{"formula": "Ba4Ge2N6Zn", "sg": "#70", "xc": "ML-DFT (r2SCAN)", "hole effective mass [m_0]": 2.12}
{"formula": "B3BeKO6", "sg": "#20", "xc": "ML-DFT (r2SCAN)", "hole effective mass [m_0]": 4.5}
{"formula": "Ca7Cl12Te", "sg": "#155", "xc": "ML-r2SCAN+rVV10", "hole effective mass [m_0]": 4.0}
{"formula": "CdBiAsSe", "sg": "C2/c", "xc": "ML-HSE06 with spin-orbit coupling where it matters, averaged at 300 K, over all directions", "average hole effective mass (HSE06) [m_0]": 0.309}
{"formula": "Br8CaCs4Po2Y2", "sg": "#8", "xc": "ML-r2SCAN+rVV10", "hole effective mass [m_0]": 1.37}
{"formula": "AuCrO6Ti", "sg": "#102", "xc": "ML-r2SCAN+U", "hole effective mass [m_0]": 2.85}
{"formula": "HoLiO8W2", "sg": "#13", "xc": "ML-DFT (r2SCAN)", "hole effective mass [m_0]": 3.5}
{"formula": "C6H12Li2O12Se2", "sg": "#2", "xc": "ML-r2SCAN+rVV10", "hole effective mass [m_0]": 9.1}
{"formula": "BaHf2N4Zn", "sg": "#63", "xc": "ML-DFT (r2SCAN)", "hole effective mass [m_0]": 0.90}
{"formula": "Cs2SbTe6", "sg": "#15", "xc": "ML-r2SCAN+rVV10", "hole effective mass [m_0]": 1.37}
{"formula": "KRbSe", "sg": "#156", "xc": "ML-r2SCAN+rVV10", "hole effective mass [m_0]": 4.0}
{"formula": "BaGeSe2", "sg": "#26", "xc": "ML-DFT (r2SCAN)", "hole effective mass [m_0]": 0.87}